Predictions of a model fitted to DFT for known or invented materials (not calculations)

## Ca3Lu2Ti2O13 (space group Fd-3m), Au replacing Ti
ML-r²SCAN, against HSE06's band edges results
ionization energy of the deepest defect level, measured from the nearer band edge: 1.25 eV

## ZrGeO4 (space group I41/a), interstitial Ca
ML-r²SCAN, against HSE06's band edges results
ionization energy of the deepest defect level, measured from the nearer band edge: 1.53 eV

## TlBiS2 (space group P63/mmc), Hg replacing Tl
ML-r²SCAN+rVV10, against HSE06's band edges results
ionization energy of the deepest defect level, measured from the nearer band edge: 0.223 eV

## CdBe2Se3 (space group Fdd2), C replacing Se
ML-r²SCAN, against HSE06's band edges results
ionization energy of the deepest defect level, measured from the nearer band edge: 1.08 eV

## Al7BN8 (space group Cm), Pt replacing Al
ML-r²SCAN, against HSE06's band edges results
ionization energy of the deepest defect level, measured from the nearer band edge: 2.27 eV

## beta-BiNbO4, interstitial H
ML-r²SCAN, against HSE06's band edges results
ionization energy of the deepest defect level, measured from the nearer band edge: 0.52 eV

## Bi3SbTe6 (space group P21/m), interstitial Zn
ML-r²SCAN+rVV10, against HSE06's band edges results
ionization energy of the deepest defect level, measured from the nearer band edge: 0.238 eV

## Zn2SnSiAs4 (space group I-4), interstitial K
ML-r²SCAN, against HSE06's band edges results
ionization energy of the deepest defect level, measured from the nearer band edge: 0.230 eV